Surrogate-model predictions

Calculations on a lanthanum dopant on a gallium site next to a magnesium dopant on a gallium site in GaN with surrogate DFT-HSE06 yield a binding energy (positive if they attract) (La_Ga(0) + Mg_Ga(-1) → La_Ga–Mg_Ga(-1)) of 0.04 eV.
With ML-DFT-HSE06, we obtain for La on Zn's site next to a vacancy of Zn in InGaZnO4 in P2/m (an ordered alloy) a binding energy (positive if they attract) (between neutral defects) of 2.75 eV.
With ML-estimated DFT-HSE06, we obtain for carbon in an interstitial position next to manganese in an interstitial position in Si a binding energy (positive if they attract) (Fermi level at the valence band's top) of 1.4 eV.
Calculations on a scandium dopant on a gallium site next to a tantalum dopant on a gallium site in GaAs with surrogate DFT-HSE06 yield a binding energy (positive if they attract) (Sc_Ga(0) + Ta_Ga(+1) → Sc_Ga–Ta_Ga(+1)) of 0.08 eV.
With estimated DFT-HSE06, we obtain for Al on C's site next to Au on C's site in C in Fd-3m a binding energy (positive if they attract) (Al_C(+1) + Au_C(+1) → Al_C–Au_C(+2)) of 4.11 eV.
With ML-estimated DFT-HSE06, we obtain for a fluorine dopant on a phosphorus site next to oxygen in an interstitial position in GaP a binding energy (positive if they attract) (F_P(+2) + O_i(0) → F_P–O_i(+2)) of 0.78 eV.
With ML-predicted DFT-HSE06, we obtain for an arsenic dopant on a silicon site next to a magnesium dopant on a silicon site in 4H-SiC a binding energy (positive if they attract) (As_Si(+1) + Mg_Si(-2) → As_Si–Mg_Si(-1)) of 0.9 eV.
With ML-DFT-HSE06, we obtain for a fluorine dopant on an oxygen site next to fluorine in an interstitial position in tetragonal TiSrO3 in I4/mcm a binding energy (positive if they attract) (F_O(+1) + F_i(-1) → F_O–F_i(0)) of 0.22 eV.